Surrogate-model predictions for real and hypothetical materials (not calculations)

LaCoPd (space group P2/m) | ML-DFT-r2SCAN | compression modulus 86 GPa
C3HfTa2 (space group Pmmn) | ML-DFT-r2SCAN | compression modulus 311 GPa